Estimates, from a fitted model

Columns: ML-estimated Young's modulus [GPa]; ML-estimated volume per atom [Å³]; ML-estimated linear thermal expansion coefficient [10⁻⁶/K]; ML-estimated highest phonon frequency [cm⁻¹]
SnSc$_{12}$O$_{20}$ 218, 11.91, 8, 720
Pt$_{0.9}$Rh$_{0.1}$ 184, 14.89, 9, 190
Hf$_{0.71}$Ni$_{0.29}$B$_2$ 444, 9.31, 6.8, 890
LaAl0.56Ni4.44 155, 14.65, 12, 320
Ti$_{0.89}$Ta$_{0.11}$C 472, 10.53, 8.0, 710
BiCoTi (F-43m) 159, 18.01, 10, 250
Sc$_{1.1}$Yb$_{0.9}$Si$_2$O$_7$ 201, 11.99, 4.0, 1100
Nb2.01Co0.99 180, 15.49, 9, 300
BaGe$_3$Te$_4$ 43.8, 31.1, 17, 180
V$_4$Ni$_3$Ti$_6$O$_7$ 222, 11.17, 10, 540
Se$_3$SrZr 71, 25.8, 14, 250
La$_3$Ge (Pm-3m) 61, 30.9, 11, 130
Y$_{0.02}$Lu$_{0.98}$ 71, 29.7, 9, 140
Pd$_{0.98}$Ir$_{0.02}$ (Fm-3m) 136, 14.87, 12, 220
Ti6MnIn4Ge 142, 17.92, 12, 310
Ho$_{0.96}$Dy$_{0.04}$ 65, 31.1, 11, 140
W$_3$Ti$_2$ 218, 16.06, 6.6, 310
Al$_{0.0015}$GeB$_{0.0135}$C$_{1.017}$ 351, 12.02, 3.5, 820
MnCl 38.1, 21.0, 26, 260
Ho$_{0.7}$Y$_{0.3}$ 63, 31.6, 10, 140
ZrNi0.95Co0.05Si (Pnma) 251, 14.95, 10, 390
CuSrGe (P6$_3$/mmc) 76, 23.5, 17, 220
Fe$_{1.22}$Yb$_{0.78}$Si$_2$O$_7$ 174, 11.53, 5.2, 1100
MnAlLi2 59, 15.80, 24, 400